Estimates, from a fitted model

For each compound: ML-estimated enthalpy of formation [eV/atom]; ML-estimated bulk modulus B [gigapascals]
Hg3Se2F2 is -0.9, 40.3
Sr2.7La0.8Tb0.4IrO7.35 is -2.7, 120
Sm3Hf3N7 is -1.9, 175
NiIrO3 is -1.0, 206
Pr3Ga5O12 garnet is -2.9, 165
orthorhombic RbNdF4 (space group Pnma) is -4.0, 49.7
cubic Y2Fe3Si3O12 (space group Ia-3d) is -2.9, 145
Ba3Lu2O11Pb5 is -2.3, 58
RbAuI4 is -0.63, 11.5
InGe2 is 0.05, 59
tetragonal Ni2FeGeSe4 (space group I-42m) is -0.36, 65
TeMo3I6S7 is -0.38, 15.0
BaSrIn2Br10 is -1.7, 19.0
Nd2Sn2S7 is -1.4, 73
CuHg3I8 is -0.33, 15.0
K2PtS3 is -0.9, 29.5
SSe3 is -0.01, 13.8
Si0.15Ge0.85 is -0.03, 78
PtSi2 is -0.44, 171
Pr3Nb2Fe3As2O19 is -2.6, 114
CoSe1.316Te0.564 is -0.36, 85
TbLaNi4 is -0.41, 109
SmSbS is -1.6, 74
LaSc5As5 is -1.5, 89
Cl2O5 is -0.03, 10.7
Lu2Sn is -0.70, 70
Sm1.92Ti2Bi0.08S7 is -1.8, 80
triclinic F8V9 (space group P-1) is -2.0, 81
Li2Si4O9 (lithium tetrasilicate) is -3.0, 86
Er2W2O7 is -2.9, 176
Co4Cr4N7 is -0.36, 230